# A fitted model's guesses for real and hypothetical materials

compound, space group, case, method, remark, result
Sr3O2Cl2, C2/m, -, ML-r2SCAN+U, -, mean electron mass 0.5 m_e
RhPTe, Pbca, -, ML-DFT-HSE06, -, predicted band gap 1.1 eV
Zr, P6/mmm, dilute Ga solute, ML-DFT-r2SCAN, -, heat of solution from its element -0.8 eV
Zr2TiNbCu3Si3, P4mm, -, ML-DFT-r2SCAN, -, bulk modulus 160 GPa
"amorphous SiO2–Ta2O5–Al2O3 (76.5 mol% SiO2, 19.1 mol% Ta2O5, 4.3 mol% Al2O3)", -, -, an ML model of a learned potential, -, density 3.7 g/cm³
YZn11In, P-3m1, (10-10) facet, ML-DFT-r2SCAN, -, surface energy 0.9 J/m2
KTa0.5Sb0.5O3/PbHfO3 heterostructure on a (001) LaAl0.5In0.5O3 substrate, -, -, an ML model of a dielectric-dependent hybrid + spin-orbit coupling, this method failed a lab check, hole barrier from the first layer into the second -1.4 eV
amorphous As21Te53Se26 (at.%), -, -, ML-r2SCAN+D3, a learned potential made the glass, formation energy 0.1 eV/atom
Nb3N, Pnma, (2 0 1) facet, ML-DFT-r2SCAN, -, surface energy 2.6 J/m2
Nb2Cu2B, P4/m, -, ML-DFT-r2SCAN, -, plasma frequency 3.2 eV
PtTi15O32, Fmmm, -, ML-r2SCANh, -, static permittivity 121
palladium (Pd), -, dilute Fe impurity, ML-DFT-r2SCAN, -, heat of solution from its element -0.8 eV
Cu2Na2NpO4, C2/m, -, ML-DFT-r2SCAN, -, mean electron mass 4 m_e
"amorphous SiO2–La2O3 (91.9 mol% SiO2, 8.1 mol% La2O3)", -, -, ML-r2SCAN+rVV10, a learned potential made the glass, formation energy -3.1 eV/atom
FeNi(100) contact to cubic ZrO2(111), -, -, ML-r2SCAN+rVV10 with HSE06 band edges, this method failed a lab check, electron barrier 1.2 eV
Cu2B2Te3Se, C2, -, ML-DFT-r2SCAN, -, mean lattice thermal conductivity with one isotope of each element at 300 K by the Boltzmann equation in r2SCAN 9 W/(m K)